Surrogate-model predictions for real and hypothetical materials (not first-principles results)

MgIn6Ge (space group P4/mmm) / ML-r²SCAN / interband ε2 (0.75 eV) 125
BaSr4Al9 (space group R-3m) / ML-r²SCAN / interband ε2 (0.75 eV) 41
Ba2InAl2 (space group P4/mbm) / ML-r²SCAN / interband ε2 (0.75 eV) 37
Mg2Al2CuAg3Au10 (space group I4/mmm) / ML-r²SCAN / interband ε2 (0.75 eV) 60
Ba5In20Ag10Hg2Rh3 (space group I-4m2) / ML-r²SCAN / interband ε2 (0.75 eV) 61
HfMn2Pd9 (space group P4/mmm) / ML-r²SCAN / interband ε2 (0.75 eV) 39
CaNi5Si2 (space group Immm) / ML-r²SCAN / interband ε2 (0.75 eV) 53
AlPd7S2 (space group I4/mmm) / ML-r²SCAN / interband ε2 (0.75 eV) 40
TiV5Pt2 (space group P-4m2) / ML-r²SCAN / interband ε2 (0.75 eV) 72
Ba2Ga12Ni3Te9Pt13 (space group P-6) / ML-r²SCAN / interband ε2 (0.75 eV) 27
YNbGe3 (space group P63mc) / ML-r²SCAN / interband ε2 (0.75 eV) 30
Y3Zn4Al7 (space group C2/m) / ML-r²SCAN / interband ε2 (0.75 eV) 45